crystal  method  interfacial energy per unit area (γ$_{int}$) [J m⁻²]
W$_2$B–GaAs(100) interface  ML-r2SCAN meta-GGA  2.08
Ni$_2$In$_3$–CdSe(000$\bar{1}$) interface  ML-r2SCAN meta-GGA  0.59
TiPdGe–CdTe(001) interface  ML-r2SCAN meta-GGA  0.74
VSn$_2$–F-terminated diamond(100) interface  ML-r2SCAN meta-GGA  -2.99
ZrOs2 on ZnO(000-1)  ML-r2SCAN meta-GGA  -2.64
LaIr5 on Ga2AsP(001)  ML-r2SCAN meta-GGA  -0.57
Ti–ZnSe(110) interface  ML-r2SCAN meta-GGA  -0.60
WB2 on β-Ga2O3(100)  ML-r2SCAN meta-GGA  1.88
Ni2Si on ZnO(000-1)  ML-r2SCAN meta-GGA  0.46
Ta$_2$B–diamond(110) interface  ML-r2SCAN meta-GGA  4.01
PtSn2 on H-terminated diamond(001)  ML-r2SCAN meta-GGA  0.86
HfGe$_2$–AlGaSb$_2$(110) interface  ML-r2SCAN meta-GGA  0.79
VAu$_2$–GaN(10$\bar{1}$0) interface  ML-r2SCAN meta-GGA  1.17
CrB on InAlAs2(001)  ML-r2SCAN meta-GGA  2.18
ZrNi on InGaAs2(110)  ML-r2SCAN meta-GGA  -0.14
Rh$_2$Sn–AlGaN$_2$(000$\bar{1}$) interface  ML-r2SCAN meta-GGA  2.05
ZrBi–InAlAs$_2$(110) interface  ML-r2SCAN meta-GGA  0.24
NiGe–Ga$_2$AsSb(001) interface  ML-r2SCAN meta-GGA  0.94
ScIr2 on Si(001), with segregated Ir  ML-r2SCAN meta-GGA  -0.40
CaAu5 on Ge(110)  ML-r2SCAN meta-GGA  0.30
CoGa–AlAs(001) interface  ML-r2SCAN meta-GGA  0.96
LaRu$_2$–AlN(10$\bar{1}$0) interface  ML-r2SCAN meta-GGA  1.38
Nb3Ga2 on 4H-SiC(0001)  ML-r2SCAN meta-GGA  2.22
YRh$_2$–Cd$_2$SeTe(001) interface  ML-r2SCAN meta-GGA  -0.06